Estimates for ideal, clean interfaces

{"compound": "LaInO3(110)/ZnGeN2(010)", "method": "surrogate r2SCAN+rVV10", "work of separation [J/m²]": 1.92}
{"compound": "Fm-3m BaF2(110) on P-43n Ag3PO4(110)", "method": "surrogate r2SCAN+rVV10", "work of separation [J/m²]": 0.77}
{"compound": "P63/m Nb3Te4(10-10) on Fd-3m Si(100)", "method": "surrogate r2SCAN+rVV10", "remark": "this method failed a lab check: work of separation", "work of separation [J/m²]": 1.19}
{"compound": "Th(111)/Li3Sb(111)", "method": "surrogate r2SCAN+rVV10", "remark": "this method failed a lab check: work of separation", "work of separation [J/m²]": 0.96}
{"compound": "I4/m Nb5Te4(110) on P63/mmc Os(10-10)", "method": "surrogate r2SCAN+rVV10", "work of separation [J/m²]": 2.5}
{"compound": "Pna21 MgSiN2(010) on R-3c InBO3(10-11)", "method": "surrogate r2SCAN+rVV10", "work of separation [J/m²]": 1.76}
{"compound": "Xe(110)/Ba2BiSbO6(11-20)", "method": "surrogate r2SCAN+rVV10", "work of separation [J/m²]": 0.19}
{"compound": "BaMoO3(111)/Hf(10-11)", "method": "surrogate r2SCAN+rVV10", "work of separation [J/m²]": 2.94}
{"compound": "NbIr(100)/Sr2NI(10-14)", "method": "surrogate r2SCAN+rVV10", "remark": "this method failed a lab check: work of separation", "work of separation [J/m²]": 1.75}
{"compound": "FeAl6(111)/ZrTe2(0001)", "method": "surrogate r2SCAN+rVV10", "work of separation [J/m²]": 0.59}
{"compound": "Sc2O2S(0001)/MgI2(0001)", "method": "surrogate r2SCAN+rVV10", "work of separation [J/m²]": 0.23}
{"compound": "NbIr(101)/Co2FeGa(100)", "method": "surrogate r2SCAN+rVV10", "work of separation [J/m²]": 4.48}